Formula  Theory  Remark  Unrelaxed work of separation [J/m²]
crystalline V3Be on amorphous ZrO2 with 7 O/nm² between them  ML-r2SCAN meta-GGA  a learned potential made the glass  3.14
Ta3Lu gate on Al2O3  ML-r2SCAN meta-GGA  a learned potential made the glass  3.41
crystalline Ti3TaC4 gate on ZrO2, with 7 interfacial O atoms per nm²  ML-r2SCAN meta-GGA  a learned potential made the glass  3.17
LuPt gate on HfSiO4  ML-r2SCAN meta-GGA  a learned potential made the glass  1.96
CrSr on amorphous Al2O3 with 2 O/nm² between them  ML-r2SCAN meta-GGA  a learned potential made the glass  2.45
AuZr on amorphous ZrO2 with 2 O/nm² between them  ML-r2SCAN meta-GGA  a learned potential made the glass  3.91
crystalline Co3AlN4 gate on HfSiO4, with 4.5 interfacial O atoms per nm²  ML-r2SCAN meta-GGA  a learned potential made the glass  2.12
crystalline MoTa gate on HfO2, with 4.5 interfacial O atoms per nm²  ML-r2SCAN meta-GGA  a learned potential made the glass  2.93
TcZr gate on Al2O3  ML-r2SCAN meta-GGA  a learned potential made the glass  3.11
IrCa on amorphous ZrO2  ML-r2SCAN meta-GGA  a learned potential made the glass  2.94
crystalline SnZrC2 gate on ZrO2, with 7 interfacial O atoms per nm²  ML-r2SCAN meta-GGA  a learned potential made the glass  2.78
SnMo gate on SiO2  ML-r2SCAN meta-GGA  a learned potential made the glass  0.04
crystalline Mo3TiN4 gate on Al2O3  ML-r2SCAN meta-GGA  a learned potential made the glass  1.44
W3La gate on Al2O3, with 7 interfacial O atoms per nm²  ML-r2SCAN meta-GGA  a learned potential made the glass  2.23
crystalline AgIr gate on ZrO2  ML-r2SCAN meta-GGA  a learned potential made the glass  1.10
YNb gate on Al2O3  ML-r2SCAN meta-GGA  a learned potential made the glass  3.44